Properties predicted by machine learning (not calculations):

With ML-r²SCAN+rVV10, we obtain for monoclinic ordered BaTe₀.₂₅Se₀.₇₅ [P2/c, monoclinic] a mean sound speed of 2.32 km/s. With ML-DFT (r2SCAN), we obtain for hexagonal strontium hexagallate [P6₃mc, hexagonal] a mean sound speed of 4.09 km/s. Calculations on cubic ScV₂Al₂₀ [Fd3̄m, cubic] with ML-DFT (r2SCAN) yield a mean sound speed of 5.10 km/s. With ML-DFT (r2SCAN), we obtain for trigonal CaAl₂C₂ [P3̄m1, trigonal] a mean sound speed of 6.81 km/s. With ML-DFT (r2SCAN), we obtain for monoclinic Ta₇Ni₇SnO₂₁F₉ [C2, monoclinic] a mean sound speed of 3.23 km/s. Calculations on monoclinic Ca₅SrTe₆ [C2/m, monoclinic] with ML-r²SCAN+rVV10 yield a mean sound speed of 2.71 km/s. With ML-DFT (r2SCAN), we obtain for rhombohedral La₃CrC₃ [R3, rhombohedral] a mean sound speed of 2.54 km/s. Calculations on orthorhombic PbW₄O₆ [Pmm2, orthorhombic] with ML-r²SCAN+U yield a mean sound speed of 3.04 km/s.